Machine-learned estimates follow: all values approximate what the named method would give, and none is a calculation or measurement. Some random noise has been added.

Here the interfacial segregation energy (energy at the preferred interface site, taking the semiconductor interior as zero) for the carbon-on-Si substitution at the interface that Si(100) forms with ScGa<sub>2</sub> (remark: an idealized interface) is given by surrogate DFT-r2SCAN as -1.1 eV.
For aluminum at a site normally held by Si at the interface of SiGe(100) with an overlayer of LaPd<sub>3</sub> (remark: an idealized interface), the surrogate DFT-r2SCAN dopant segregation energy (best interface site relative to the semiconductor interior, negative if the interface is preferred) is -1.10 eV.
Estimated best-site segregation energy (interface minus semiconductor interior) for zinc substituting for Ge at the interface that Ge(111) forms with Gd<sub>5</sub>Si<sub>3</sub> (remark: an idealized interface) (surrogate DFT-r2SCAN): -0.84 eV.
Surrogate DFT-r2SCAN puts the segregation energy (minimum dopant energy over interface sites minus its energy within the semiconductor) for one zirconium atom in an interstitial position at the boundary between Si(110) and a film of TiAl<sub>2</sub> (remark: an idealized interface) at about -1.6 eV.
We report the surrogate DFT-r2SCAN segregation energy (final minus initial energy as the dopant leaves the semiconductor interior for the best interface site) for substitutional sulfur at the Mg (hcp)/SiGe(100) interface (remark: an idealized interface) as about -4.5 eV.
Estimated segregation energy (energy change on moving the dopant from inside the semiconductor to its most stable interface site) for the scandium interstitial at the interface of SiGe(100) with an overlayer of ZrVSi (remark: an idealized interface) (surrogate DFT-r2SCAN): -1.0 eV.
For the LaNi<sub>3</sub>/Si(111) heterointerface hosting interstitial manganese (remark: an idealized interface), the surrogate DFT-r2SCAN interface segregation energy (lowest-energy interface site minus semiconductor bulk site) is -2.05 eV.
When a single tungsten interstitial at the PtGe<sub>2</sub> (CaCl2 type)/Ge(100) interface (remark: an idealized interface) is treated with surrogate DFT-r2SCAN, the minimum segregation energy (interface minus semiconductor interior, at the most favourable site) is about -3.01 eV.
The entry for a substitutional carbon atom in the interfacial region of NbGe<sub>2</sub>/Si(111) (remark: an idealized interface) records the surrogate DFT-r2SCAN solute segregation energy (energy with the dopant at its preferred interface site less that with it in the semiconductor) as about -0.5 eV.
For substitutional nitrogen located at the Si(111)/NbCr<sub>2</sub> boundary (remark: an idealized interface), surrogate DFT-r2SCAN gives the interface segregation energy (lowest-energy interface site minus semiconductor bulk site) as -1.97 eV.
The interfacial dopant segregation energy that surrogate DFT-r2SCAN assigns to selenium substituting for Si at the SiGe(100) face beneath a layer of CoSi<sub>2</sub> (remark: an idealized interface) is about -2.07 eV.
The predicted segregation energy for gallium substituting for Ge located at the Ge(111)/Os boundary (remark: an idealized interface), using surrogate DFT-r2SCAN, is -0.3 eV.
